| crystal | space group | functional | static refractive index n(0) |
|---|---|---|---|
| monoclinic C$_{10}$H$_{10}$Br$_{2}$O$_{6}$ | Cc, No. 9 | ML-r²SCAN+rVV10 shifted to the HSE06 gap | 1.74 |